| compound | symmetry | system | theory | remark | (0/-) thermodynamic transition level above the valence band edge [eV] |
|---|---|---|---|---|---|
| Zn₃AlAs₃ | I4̄m2 | missing arsenic atom (v_As) | ML-HSE06 | further charges may be stable | 0.70 |
| Pd(SeO₃)₂ | P3̄ | nitrogen atom occupying an oxygen lattice site (N_O) | ML-r2SCAN with HSE06 band edges | further charges may be stable | 2.19 |